{"compound": "monoclinic aluminum niobate (201̄)/cubic ruthenium disulfide (100) heterostructure", "method": "ML-r2SCAN+rVV10 with HSE06 band edges", "valence band step from RuS₂ to AlNbO₄ [eV]": -0.96}
{"compound": "interface between Pt₃Sn and silicon (100), with interfacial W", "method": "ML-r2SCAN with HSE06 band edges", "remark": "this method failed a lab check", "barrier height Φ_Bn [eV]": 0.66}
{"compound": "RbPd₂Se₄", "space_group": "P2/m, no. 10", "system": "Vac_Se⁰, Se-rich", "method": "ML-r2SCAN+rVV10", "ΔE_f [eV]": 1.45}
{"compound": "SrB₃O₅(OH)", "space_group": "P31c, no. 159", "method": "ML-HSE06", "predicted E_gap [eV]": 7.35}
{"compound": "ZnBeTe₂", "space_group": "I4̄2d, no. 122", "system": "single Be ↔ Zn site swap, charge: 0", "method": "ML-r2SCAN+rVV10", "energy cost of swapping two nearby atoms [eV]": 0.14}
{"compound": "LiMn₃Al₄Ag₅Ir", "space_group": "P4/mmm, no. 123", "method": "ML-r²SCAN", "bulk modulus B_0 [GPa]": 104}
{"compound": "half-Heusler ThNiSn(110)", "system": "from the bulk band edges", "method": "ML-r²SCAN", "ionisation energy [eV]": 3.78}
{"compound": "SrY2As2O7", "space_group": "R32", "system": "As on Y's site", "method": "ML-HSE06", "remark": "further charges may be stable", "donor level (0/+) above E_v [eV]": 1.11}
{"compound": "MgCdNp2O8", "space_group": "Cmmm", "method": "ML-r2SCANh", "total (electronic + ionic) dielectric constant": 15.5}
{"compound": "I4/mcm Hf2Ge(112) on Imm2 Cu2SnTe3(010)", "method": "ML-r2SCAN+rVV10", "remark": "this method failed a lab check", "separation work [J/m²]": 2.16}
{"compound": "amorphous Ge28Mg15Se57", "method": "ML-HSE06", "remark": "a learned potential made the glass", "predicted bandgap without tail states [eV]": 2.45}
{"compound": "monolayer molybdenum ditelluride supported on palladium ditelluride", "method": "ML-r2SCAN+rVV10 with HSE06 band edges", "remark": "this method failed a lab check", "barrier height Φ_Bn [eV]": 0.84}
{"compound": "Hf₆Ti₃Nb₃Si₂Ge₄(011)", "space_group": "Pmmm, no. 47", "method": "ML-r²SCAN", "surface energy σ [J/m²]": 2.12}
{"compound": "Sr(001) on TaC(001) (rock salt structure)", "method": "ML-r2SCAN+rVV10", "remark": "this method failed a lab check", "ideal work of separation (W_sep) [J/m²]": 1.24}
{"compound": "a-HfNbLaOx (Hf:Nb:La = 82:10:8)", "method": "ML-r2SCAN+rVV10", "remark": "a learned potential made the glass", "elastic modulus [GPa]": 136}
{"compound": "CaNd₃Pb₄", "space_group": "Pm3̄m, no. 221", "method": "ML-r²SCAN", "ΔH_f [eV atom⁻¹]": -0.71}